Estimates, from a fitted model

# ML-estimated c-axis lattice constant [nm]; ML-estimated characteristic Debye temperature [K]; ML-estimated thermal conductivity λ [W/(m K)]
R$\bar{3}$ AsMgSe$_3$ is 2.059 210 2.05
R$\bar{3}$ Yb$_{0.25}$Er$_{0.75}$Cl$_3$ is 1.648 180 1.27
I4/mmm H$_2$LiS$_2$SmSr is 1.285 350 1.78
I4$_1$/acd AsNdS$_4$ is 1.216 260 1.55
R$\bar{3}$ In$_4$O$_{12}$Pb$_3$ is 1.107 340 3.54
P6/mmm Rh10ScNd is 0.618 340 24.0
R$\bar{3}$m KGd$_{0.98}$Tb$_{0.02}$Te$_2$ is 2.608 180 1.50
I4/mmm GdNi$_2$PTe$_2$ is 1.054 230 5.2
I4/mmm Al$_4$CoGe$_2$Yb$_2$ is 1.251 330 15.6
P4/nmm AgClEuSb is 1.102 170 2.19
R-3m CsScTe2 is 2.669 180 1.20
I4/mmm Ta$_{0.98}$Sc$_{0.02}$Al$_3$ is 0.973 530 11.5
P4/nmm CuI$_2$Tb is 1.197 150 3.48
I4/mmm Al$_3$CoGe is 0.916 440 15.7
I4/mmm Co$_2$GeP$_2$ is 0.898 490 10.8
R-3c HW2P3O12 is 1.367 400 4.76
P4/nmm BaFeAsF is 0.939 290 2.84
P$\bar{3}$c1 Ca$_3$Cu$_2$O$_{20}$P$_6$Si$_2$Ti is 1.140 490 2.34
P6/mmm PYZn is 0.783 400 13.4
P$\bar{6}$2m AlNdTl is 0.586 230 9.8
P4/nmm BaMgTeF is 1.108 230 2.02
R32 Be2TlFeO3F2 is 1.572 350 3.47
P4/nmm PPd$_3$Zr is 0.4921 250 6.1
R-3m Rb2SrCr2O8 is 1.700 290 1.61